Machine-learning estimates, not calculations

With surrogate HSE06, we obtain for a complex of Bi in place of one Ge atom and a Na_Ge substitution in diamond-cubic Ge [Fd-3m] a binding energy of the 0 complex of 0.92 eV.
Calculations on the C_Al-V_Al complex in 2H-AlN with surrogate HSE06 yield a binding energy (Fermi level at the conduction band's bottom) of -1.4 eV.
With ML-estimated HSE06, we obtain for a complex of interstitial copper and a hafnium atom at an interstitial site in monoclinic HfO2 [P21/c] a defect-pair binding energy for Cu_i(+1) + Hf_i(+3) → Cu_i–Hf_i(+4) of -0.2 eV.
With ML-estimated HSE06, we obtain for the nearest-neighbour configuration of Sc substituting for Si and the Mg_Si substitutional defect in α-quartz SiO2 [P3221] a binding energy (positive if they attract) (Mg_Si(0) + Sc_Si(0) → Mg_Si–Sc_Si(0)) of 2.72 eV.
Calculations on In at an Al site paired with a Sc_Al substitution in α-Al2O3 with ML-HSE06 yield a binding energy for In_Al(0) + Sc_Al(0) → In_Al–Sc_Al(0) of 0.06 eV.
Calculations on an extra Mn atom between lattice sites with the Fe interstitial as its nearest neighbour in silicon with ML-HSE06 yield an energy gain upon Fe_i(0) + Mn_i(0) → Fe_i–Mn_i(0) of 0.57 eV.
Calculations on the nearest-neighbour pair of S occupying one O site and the Zn_Be substitutional defect in wurtzite BeO [P63mc] with ML-predicted HSE06 yield a fixed-charge binding energy for S_O(+1) + Zn_Be(+1) → S_O–Zn_Be(+2) of 0.7 eV.
With surrogate HSE06, we obtain for Ca on Ga's site next to interstitial N in wurtzite GaN [P63mc] an association energy for Ca_Ga(0) + N_i(+1) → Ca_Ga–N_i(+1) of 1.38 eV.
Calculations on the 1NN complex of the F_i defect with interstitial Cr in monoclinic ZrO2 with ML-HSE06 yield a binding energy (positive if they attract) (Cr_i(-1) + F_i(-1) → Cr_i–F_i(-2)) of 0.09 eV.
Calculations on Nb on B's site next to Nb on B's site in cubic BN with ML-estimated HSE06 yield a binding energy (positive if they attract) (Fermi level at the conduction band's bottom) of 2 eV.
Calculations on a complex of Fe on the Mg site and a K interstitial in B1 MgO with ML-predicted HSE06 yield a binding energy of the neutral pair of 1.29 eV.
With ML-estimated HSE06, we obtain for the In_Zr-Mg_Hf pair in Hf0.5Zr0.5O2 in hafnia's polar orthorhombic form, with Hf and Zr in alternate (001) planes a neutral-state association energy of 0.99 eV.
Calculations on an extra K atom between lattice sites and the Ga_P substitutional defect on neighbouring sites in cubic InP [F-43m] with ML-estimated HSE06 yield a binding energy (positive if they attract) (Ga_P(-2) + K_i(+1) → Ga_P–K_i(-1)) of 0.78 eV.
Calculations on interstitial C next to interstitial O in zinc-blende GaP [F-43m] with ML-estimated HSE06 yield a stabilization energy of the pair in C_i(+2) + O_i(0) → C_i–O_i(+2) of 1.25 eV.
With estimated HSE06, we obtain for a nearest-neighbor pair of a Be interstitial and Si at a La site in rhombohedral perovskite LaAlO3 a fixed-charge binding energy (q = +3) of 1.01 eV.
Calculations on a nearest-neighbor pair of nickel replacing a hafnium atom and boron in place of one hafnium atom in hafnon, HfSiO4 with ML-predicted HSE06 yield a binding energy (Fermi level at the conduction band's bottom) of -1.46 eV.
Calculations on a complex of an extra, interstitial Cr atom and a H interstitial in zinc-blende CdTe with ML-predicted HSE06 yield a binding energy for all-neutral constituents of 0.58 eV.
Calculations on B on C's site next to interstitial H in diamond with ML-predicted HSE06 yield a binding energy with the Fermi level at the valence band's top of 2.07 eV.
With estimated HSE06, we obtain for substitutional nitrogen on the silicon sublattice beside aluminum on the silicon site in 4H-SiC a binding energy (positive if they attract) (between neutral defects) of 2.52 eV.
Calculations on the Na_Ga-Y_Ga complex in beta-Ga2O3 [C2/m] with surrogate HSE06 yield a binding energy (positive if they attract) (Fermi level at the host's own trapped hole's level) of 0.26 eV.
With surrogate HSE06, we obtain for the Ca_In substitutional defect immediately neighbouring Ti substituting for In in bixbyite In2O3 a binding energy (positive if they attract) (Ca_In(0) + Ti_In(+1) → Ca_In–Ti_In(+1)) of 0.33 eV.
Calculations on the I_O substitutional defect with substitutional Hf on the Ti site as its nearest neighbour in anatase TiO2 with ML-predicted HSE06 yield a binding energy with pair and constituents neutral of -0.16 eV.
Calculations on a nearest-neighbor pair of substitutional indium on the lanthanum sublattice and copper at a lanthanum site in hexagonal La2O3 [P-3m1] with ML-predicted HSE06 yield a binding energy of the complex formed via Cu_La(+1) + In_La(0) → Cu_La–In_La(+1) of 0.47 eV.
Calculations on the 1NN complex of the H_i defect with the Co interstitial in zinc-blende ZnS with ML-estimated HSE06 yield a complex binding energy, Co_i(+2) + H_i(+1) → Co_i–H_i(+3) of -0.83 eV.